All results below come from a machine-learned surrogate that estimates what the named method would give; none is a calculation or measurement. Some random noise has been added.

With estimated HSE06, the E_b (neutral defects, isolated defects minus complex) for Se on Si's site next to interstitial Ag in diamond cubic Si (Fd-3m) is about 0.3 eV.
Property: interstitial binding energy (relative to the existing neutral cluster and a distant neutral interstitial, positive if bound); system: the defect in Ge (germanium) made by adding an interstitial W atom to a vacant site bordered by three Ga in substitutional positions; estimated HSE06 value: 2.8 eV.
In this work, the total vacancy-dopant binding energy for the dopant-decorated vacancy Al2B2V in diamond-cubic Ge (Fd-3m) (remark: all defects neutral) at the estimated HSE06 level is 0.8 eV.
Turning to zinc substituting for germanium complexed with manganese substituting for silicon in zinc-blende Si0.5Ge0.5 (F-43m, ordered mixed crystal), the estimated HSE06 binding energy (positive if they attract) (between neutral defects) amounts to 0.7 eV.
The estimated HSE06 number for the overall cluster binding energy (all species neutral, positive when more stable than the fully separated parts) of the SeNV complex in diamond-cubic germanium is about 4.03 eV.
System: an interstitial B atom held at a single In2V defect in diamond-cubic Ge (Fd-3m); functional: estimated HSE06; trap binding energy (last interstitial only, all species neutral, positive if trapped): 4.3 eV.
